Neither calculated nor measured, every value below is a machine-learned model's estimate of what the named method would find. Some random noise has been added.

Estimated r2SCAN puts the minimum segregation energy (interface minus semiconductor interior, at the most favourable site) for B substituting for Ge at the junction of Bi (arsenic type) and Ge(001) (remark: an idealized interface) at -0.07 eV.
Next is substitutional Zn on the Si site at the interface between Mo (bcc) and SiGe(110) (remark: an idealized interface), where estimated r2SCAN puts the interface segregation energy (lowest-energy interface site minus semiconductor bulk site) at -0.91 eV.
Note on a single In atom replacing Si at the interface of Si(110) with an overlayer of NbGe2 (remark: an idealized interface): segregation energy (dopant energy at the best interface site minus that inside the semiconductor) with estimated r2SCAN is -1.22 eV.
For the Sb-on-Si substitution at the plane of contact between Mn5Ge3 and SiGe(110) (remark: an idealized interface), the interfacial segregation energy at the estimated r2SCAN level of theory is -1.0 eV.
Next is the first-neighbour pair formed by interstitial Zn and a single Ta interstitial in InGaZnO4 (P2/m) (remark: all defects neutral), where estimated HSE06 puts the pairwise binding energy at -0.8 eV.
The short answer is that the estimated HSE06 pair binding energy for one O atom in an interstitial position and a single Ba atom replacing Ge in adjacent positions in the SiGe, ordered as zinc blende (the real alloy is random) lattice (remark: all defects neutral) is 2.0 eV.
Result for Pt at an interstitial site paired with the Ta_Ge substitutional defect at nearest-neighbour distance in SiGe (F-43m), estimated HSE06 level, binding energy (neutral pair relative to its separate neutral parts, positive if bound): about 2.9 eV.
The estimated HSE06 data give the defect-pair binding energy for an interstitial H atom immediately neighbouring substitutional Mn in Si (Fd-3m) (remark: all defects neutral) as 2.56 eV.
